A fitted model's guesses (not first-principles results):

## amorphous Zn2ZrSe7
ML-r2SCAN results
remark: a learned potential made the glass
low-frequency dielectric constant: 13.5